Neural-network predictions for real and hypothetical materials (not simulated directly)

Ca2V2O7 (space group Ima2); ML-r²SCAN; electronic dielectric permittivity ε_el (r2SCAN meta-GGA): 5.31
CdZrO3 (space group R-3c); ML-HSE; clamped-ion dielectric permittivity ε(∞): 4.48
O6RhRuTi (space group P4_2nm, #102); ML-HSE; clamped-ion dielectric permittivity ε(∞): 11.4
La2Cr2CuSbSeS8 (space group P21); ML-HSE; clamped-ion dielectric permittivity ε(∞): 8.4
Mg2TeS (space group Pna21); ML-r²SCAN; clamped-ion dielectric permittivity ε(∞): 4.47
Cs3Mg2Cl7 (space group I4/mmm); ML-r2SCAN and r2SCAN+rVV10; clamped-ion dielectric permittivity ε(∞): 2.73
As2HfO7 (space group Cc, #9); ML-r²SCAN; electronic dielectric permittivity ε_el (r2SCAN meta-GGA): 2.97
MgNiO9ZnZr3 (space group P3, #143); ML-r2SCAN+U and HSE06; clamped-ion dielectric permittivity ε(∞): 4.21
Be6N3P (space group Ia-3, #206); ML-r²SCAN; electronic dielectric permittivity ε_el (r2SCAN meta-GGA): 5.90
N2O9SrTb2 (space group P-1, #2); ML-r2SCAN and HSE06; clamped-ion dielectric permittivity ε(∞): 2.98
Cd4Fe3O22P4Sb3 (space group P-1, #2); ML-HSE; clamped-ion dielectric permittivity ε(∞): 3.67
FLaO (space group Pbcn, #60); ML-r²SCAN; clamped-ion dielectric permittivity ε(∞): 3.48